# Surrogate-model predictions for known or invented materials (not simulated directly)

ML-HSE06 on a learned potential's paths gives Cs(i) diffusion in Cs3Er3Te4S2 [#1] (ion charge: 1, path: the easiest) a migration barrier of 0.2 eV.

ML-r2SCAN on a learned potential's paths gives v(W) migration in TiV2WO10 [#7] (ion charge: 2, path: the easiest) a migration barrier of 2.5 eV.

ML-HSE06 on a learned potential's paths gives Mg migration by the vacancy mechanism in MgSiN2 [Pna21] (charge: 2, path: the easiest) a migration barrier of 0.6 eV.

ML-r2SCAN on a learned potential's paths gives Sr migration by the vacancy mechanism in SrF2 [P42/mnm] (charge: 2, path: the easiest) a migration barrier of 1.3 eV.